Surrogate-model predictions

Q: What does estimated hybrid DFT (HSE06) give for interstitial Ca diffusion in Y3Al5O12 (Ia-3d) (garnet, q = +2)?
A: The migration barrier is 0.8 eV.

Q: What does estimated hybrid DFT (HSE06) give for an O dopant on a P site neighboring a Zr dopant on an In site in ZB InP?
A: The binding energy (positive if they attract) (O_P(0) + Zr_In(+1) → O_P–Zr_In(+1)) is 0.28 eV.

Q: What does ML-hybrid DFT (HSE06) give for a Mg dopant on a B site neighboring a Se dopant on a N site in BN (F-43m) (remark: shallow levels aren't counted)?
A: The transition level above valence band (+2/+1) is 0.1 eV.

Q: What does ML-predicted hybrid DFT (HSE06) give for antisite C on the Si sublattice neighboring an interstitial Fe atom in 4H-SiC?
A: The binding energy (positive if they attract) (between neutral defects) is 0.91 eV.

Q: What does ML-hybrid DFT (HSE06) give for a Ca dopant on a Hf site neighboring a Sc dopant on a Hf site in ferroelectric orthorhombic HfO2 (remark: shallow levels aren't counted)?
A: The transition level above valence band (0/-1) is 0.96 eV.

Q: What does ML-hybrid DFT (HSE06) give for Ti on Al's site next to interstitial Fe in wurtzite AlN (P63mc)?
A: The binding energy (positive if they attract) (Fermi level at mid-gap) is -0.08 eV.

Q: What does ML-hybrid DFT (HSE06) give for a Se dopant on an O site neighboring an interstitial Fe atom in baddeleyite (ZrO2) (remark: shallow levels aren't counted)?
A: The transition level above valence band (-1/-2) is 5.04 eV.

Q: What does ML-predicted hybrid DFT (HSE06) give for substitutional Al neighboring substitutional Lu in cubic diamond (C)?
A: The binding energy (positive if they attract) (Al_C(0) + Lu_C(+2) → Al_C–Lu_C(+2)) is 4.33 eV.

Q: What does estimated hybrid DFT (HSE06) give for Ca on Ga's site next to Sc on Ga's site in wurtzite GaN (P63mc)?
A: The binding energy (positive if they attract) (between neutral defects) is 0.03 eV.

Task: estimate the surrogate DFT (r2SCAN) result for diffusion of the Cu_Zn-V_Zn complex in ZnTe (F-43m) (zinc-blende, q = -2).
Answer: migration barrier 1.26 eV

Q: What does estimated hybrid DFT (HSE06) give for a Nb dopant on a Ga site neighboring an interstitial H atom in beta-Ga2O3 (C2/m)?
A: The binding energy (positive if they attract) (between neutral defects) is 0.12 eV.

Task: estimate the surrogate hybrid DFT (HSE06) result for Lu migration by the interstitial mechanism in ZnO (P63mc) (wurtzite, charge +3).
Answer: migration barrier 1.18 eV

Task: estimate the estimated hybrid DFT (HSE06) result for a Cl dopant on an O site neighboring a Mg dopant on a Si site in hafnon (HfSiO4).
Answer: binding energy (positive if they attract) (Cl_O(+1) + Mg_Si(-1) → Cl_O–Mg_Si(0)) 1.63 eV

Q: What does ML-predicted hybrid DFT (HSE06) give for a Sr dopant on a Si site neighboring an O vacancy in low quartz (SiO2)?
A: The binding energy (positive if they attract) (Fermi level at the conduction band's bottom) is 1.23 eV.

Task: estimate the estimated hybrid DFT (HSE06) result for a B dopant on a Ti site neighboring an interstitial H atom in anatase (TiO2).
Answer: binding energy (positive if they attract) (between neutral defects) 3.44 eV

Task: estimate the ML-hybrid DFT (HSE06) result for substitutional F neighboring substitutional Na in diamond cubic Si (Fd-3m).
Answer: binding energy (positive if they attract) (F_Si(+1) + Na_Si(-1) → F_Si–Na_Si(0)) 3.09 eV

Task: estimate the ML-hybrid DFT (HSE06) result for an As dopant on a Si site neighboring a Ge dopant on a Si site in β-Si3N4 (P63/m).
Answer: binding energy (positive if they attract) (Fermi level at the conduction band's bottom) -1.63 eV

Task: estimate the surrogate hybrid DFT (HSE06) result for Cl on O's site next to Ge on La's site in hexagonal La2O3 (P-3m1) (remark: shallow levels aren't counted).
Answer: transition level above valence band (0/-2) 4.25 eV

Q: What does ML-estimated hybrid DFT (HSE06) give for interstitial Be diffusion in CaF2 (Fm-3m) (fluorite-type, q = +2)?
A: The migration barrier is 1.36 eV.

Q: What does ML-hybrid DFT (HSE06) give for substitutional Bi neighboring substitutional Nb in Ge-I?
A: The binding energy (positive if they attract) (between neutral defects) is 0.81 eV.

Q: What does estimated DFT (r2SCAN) give for Se migration by the vacancy mechanism in Al2O3 (R-3c) (corundum, on O's site, paired with a vacancy of O, charge +2)?
A: The migration barrier is 2.63 eV.

Task: estimate the ML-hybrid DFT (HSE06) result for a Ge dopant on a B site neighboring an O dopant on an As site in zinc-blende BAs (remark: shallow levels aren't counted).
Answer: transition level below conduction band (+1/0) 1.38 eV

Task: estimate the surrogate hybrid DFT (HSE06) result for a Ta dopant on a Ga site neighboring an interstitial Ni atom in zinc-blende GaP (F-43m).
Answer: binding energy (positive if they attract) (Ta_Ga(+2) + Ni_i(0) → Ta_Ga–Ni_i(+2)) 0.17 eV

Task: estimate the ML-hybrid DFT (HSE06) result for a Fe dopant on an Y site neighboring a K dopant on an Y site in bixbyite Y2O3 (remark: shallow levels aren't counted).
Answer: transition level above valence band (+2/+1) 0.33 eV

Q: What does ML-predicted DFT (r2SCAN) give for interstitial Fe diffusion in MgO (Fm-3m) (rock-salt, q = +1)?
A: The migration barrier is 0.27 eV.

Task: estimate the estimated DFT (r2SCAN) result for interstitial Ru diffusion in ZnS (F-43m) (zinc-blende, q = +3).
Answer: migration barrier 1.17 eV

Q: What does ML-DFT (r2SCAN) give for diffusion of the S_O-V_O complex in BeO (P63mc) (wurtzite, q = +2)?
A: The migration barrier is 2.9 eV.

Task: estimate the ML-predicted hybrid DFT (HSE06) result for a Ba dopant on a Zn site neighboring a Si dopant on a Zn site in InGaZnO4 (P2/m) (ordered alloy structure).
Answer: binding energy (positive if they attract) (Ba_Zn(0) + Si_Zn(+2) → Ba_Zn–Si_Zn(+2)) 0.29 eV